At the ML-r2SCAN+rVV10 level, amorphous 54BaO–46SiO2 (mol%) (remark: a learned potential made the glass) shows a Young's modulus of elasticity of 50.4 GPa.